Machine-learning estimates for known or invented materials

Calculations on the (0001) surface of K2Sc6Te9 [P63/mcm] with ML-r2SCAN+rVV10 yield a surface energy of 0.36 J/m2.

Calculations on a (10-2)-oriented surface of GeO2 [P21/c, No. 14] with ML-r2SCAN+rVV10 yield a surface energy of 1.54 J/m2.

Calculations on a (0001)-oriented surface of Mg9Mn2Zn2Cu3 [P-6m2, No. 187] with ML-DFT-r2SCAN yield a surface energy of 0.89 J/m2.

With ML-DFT-r2SCAN, we obtain for a (10-1)-oriented surface of Ca3Au6Ga [P21/m, No. 11] a surface energy of 0.76 J/m2.

Calculations on a (103)-oriented surface of BaAg2Ga2 [I4/mmm, No. 139] with ML-DFT-r2SCAN yield a surface energy of 0.66 J/m2.

Calculations on a (20-1)-oriented surface of Ca2Zr2O [C2/m, No. 12] with ML-DFT-r2SCAN yield a surface energy of 0.83 J/m2.

With ML-DFT-r2SCAN, we obtain for a (110)-oriented surface of Tl2KSbCl6 [Fm-3m, No. 225] a surface energy of 0.10 J/m2.

Calculations on a (101)-oriented surface of ordered Sc3Ga0.5Al0.5 [P4/mmm, No. 123] with ML-DFT-r2SCAN yield a surface energy of 1.44 J/m2.